Machine-learning estimates, not calculations

theta-Al2O3, Sr on Al's site next to interstitial N by ML-estimated HSE06 (remark: shallow levels aren't counted) -> -1/-2 level relative to the VBM 3.77 eV
4H-SiC, S on C's site next to interstitial Be by ML-HSE06 (remark: shallow levels aren't counted) -> energy of the +2/+1 transition above the valence band top 2.31 eV
monoclinic HfO2, Nb atom occupying a Hf site paired with Ti at a Hf site by estimated HSE06 (remark: shallow levels aren't counted) -> (+1/0) level measured from the valence band maximum 3.48 eV
cuprite (Cu2O), substitutional Sr on the Cu site next to an interstitial Cr atom by ML-HSE06 (remark: shallow levels aren't counted) -> (+2/+1) level measured from the valence band maximum 0.8 eV
diamond-cubic Ge, V_Ge-N_i pair by ML-predicted HSE06 (remark: shallow levels aren't counted) -> -1/-2 level relative to the VBM 0.64 eV
CuAu-I ordered InGaAs2 in P-4m2, Si occupying one As site adjacent to Ba occupying one Ga site, an ordered alloy by ML-HSE06 (remark: shallow levels aren't counted) -> +1/0 level, VBM-referenced 0.1 eV
zinc-blende GaSb, first-neighbour pair formed by the Sb monovacancy and substitutional C on the Ga site by surrogate HSE06 (remark: shallow levels aren't counted) -> transition level above valence band (+1/0) 0.15 eV
SiGe, ordered as zinc blende (the real alloy is random), Lu on Si's site next to interstitial O by estimated HSE06 (remark: shallow levels aren't counted) -> transition level above valence band (+1/0) 0.14 eV
β-Ga2O3, nearest-neighbor pair of interstitial Mn and substitutional F on the O sublattice by ML-HSE06 (remark: shallow levels aren't counted) -> location of ε(+4/+3) above the valence band edge 1 eV
wurtzite GaN, C on Ga's site next to Ca on Ga's site by ML-estimated HSE06 (remark: shallow levels aren't counted) -> transition level above valence band (+1/0) 0.83 eV
alpha-quartz SiO2, N_O-O_i complex by ML-HSE06 (remark: shallow levels aren't counted) -> ε(+2/+1) referenced to the valence band edge 0.43 eV
bulk hexagonal BN, Al on B's site next to interstitial Ni by ML-estimated HSE06 (remark: shallow levels aren't counted) -> +1/0 charge-state transition energy above the VBM 2.28 eV
silicon, interstitial F next to interstitial Na by ML-estimated HSE06 (remark: shallow levels aren't counted) -> +2/0 ionization level above the VBM 0.32 eV
m-ZrO2, As_O-H_i complex by ML-predicted HSE06 (remark: shallow levels aren't counted) -> 0/-2 level, VBM-referenced 4.35 eV
crystalline InGaZnO4, with Ga and Zn ordered in rows, Ti on the Zn site beside a Si_Zn substitution by ML-estimated HSE06 (remark: shallow levels aren't counted) -> E(+4/+2) − E_VBM 2.89 eV
wurtzite AlN in P63mc, complex of substitutional Br on the N site and substitutional Si on the Al site at nearest-neighbour separation by surrogate HSE06 (remark: shallow levels aren't counted) -> transition level above valence band (+3/+1) 3.3 eV